1. R-3m Bi4Se3(0001)/P4_2/mnm MgF2(110) contact: ML-r2SCAN+rVV10 with HSE06 band edges (remark: this method failed a lab check) n-type barrier height 2.7 eV